aluminum vanadium oxide (Al2VO5) [C2/c]
functional: ML-r²SCAN+U and HSE06
electronic dielectric constant: 4.19

BaTiO3/La0.5Bi0.5Ga0.25Sc0.75O3 heterojunction, coherently strained to (001)-oriented SrHfO3
functional: an ML model of a dielectric-dependent hybrid with spin–orbit coupling
remark: this method failed a lab check
conduction-band edge of the second layer above that of the first layer: 1.24 eV